Approximate values from a learned model for possibly hypothetical materials:

crystalline Hf3CuN4 on amorphous Al2O3 | ML-r²SCAN (remark: a learned potential made the glass; this method failed a lab check) | effective work function: 4.7 eV
tetragonal AgInS2(101) deposited on cubic Si(111) | ML-r2SCAN+rVV10 with HSE06 band edges | VBO (film − the substrate): -0.7 eV
amorphous tin gallium zinc oxide (Ga/(Sn+Ga+Zn) = 0.27, Zn/(Sn+Ga+Zn) = 0.26) | ML-r2SCAN+rVV10 (remark: a learned potential made the glass) | Young modulus: 121 GPa
Zn0.3125Cd0.6875Se0.875Te0.125/Zn0.125Cd0.6875Mg0.1875Se on InP(001) | ML-HSE06+SOC (remark: this method failed a lab check) | VBO (first layer − the second layer): 0.4 eV
orthorhombic Os3GeC (Cmcm, orthorhombic) | ML-r²SCAN | r2SCAN plasma frequency: 3.6 eV
monoclinic La2CoCrO6 (P2_1/c, monoclinic) | ML-r2SCAN+U+rVV10 | bulk elastic modulus: 193 GPa
Al3Lu on amorphous HfO2 with 2 O/nm² between them | ML-r²SCAN (remark: a learned potential made the glass) | unrelaxed work of separation: 2.9 J m-2
In0.625Al0.25Ga0.125As–GaAsSb (Sb fraction 0.3125) heterointerface on a (110) InAs substrate | ML-HSE06+SOC (remark: this method failed a lab check) | VBO (first layer − the second layer): -0.5 eV